Fe3Ta6P4H4O24's room-temperature ML-estimated volume per atom is 11.32 Å³. HfK4S4's room-temperature ML-estimated volume per atom is 30.4 Å³. P4_2/n Sr3Zn2H2Si3O12's room-temperature ML-estimated volume per atom is 12.67 Å³. K6Mg2C4SO16's room-temperature ML-estimated volume per atom is 13.69 Å³. Ca2TiAu2's room-temperature ML-estimated volume per atom is 23.7 Å³. Ba6Ni25O0.54Se26.46's room-temperature ML-estimated volume per atom is 19.29 Å³. As4N2O13's room-temperature ML-estimated volume per atom is 13.41 Å³. P2_1 LiAlC16H12O4F24's room-temperature ML-estimated volume per atom is 10.97 Å³.